ML-r2SCAN+rVV10 gives a-Al<sub>2</sub>O<sub>3</sub>-In<sub>2</sub>O<sub>3</sub>-Ga<sub>2</sub>O<sub>3</sub>-SiO<sub>2</sub> (40.8 mol% In<sub>2</sub>O<sub>3</sub>, 5.8 mol% SiO<sub>2</sub> and 4.9 mol% Ga<sub>2</sub>O<sub>3</sub>, balance Al<sub>2</sub>O<sub>3</sub>) (remark: a learned potential made the glass) a Young's modulus of 123 GPa.
ML-r2SCAN+rVV10 gives a-Se<sub>66</sub>Ge<sub>20</sub>Te<sub>9</sub>Sb<sub>5</sub> (remark: a learned potential made the glass) a Young's modulus of 14.6 GPa.
ML-r2SCAN+rVV10 predicts that amorphous Lu<sub>2</sub>O<sub>3</sub>/Al<sub>2</sub>O<sub>3</sub>-doped HfO<sub>2</sub> (6.7 mol% Lu<sub>2</sub>O<sub>3</sub> and 5.6 mol% Al<sub>2</sub>O<sub>3</sub>) (remark: a learned potential made the glass) has a Young's modulus of 147 GPa.
ML-r2SCAN+rVV10 gives a-Y<sub>2</sub>O<sub>3</sub>-ZrO<sub>2</sub>-Nb<sub>2</sub>O<sub>5</sub> (38.4 mol% Y<sub>2</sub>O<sub>3</sub> and 6.5 mol% Nb<sub>2</sub>O<sub>5</sub>, balance ZrO<sub>2</sub>) (remark: a learned potential made the glass) a Young's modulus of 123 GPa.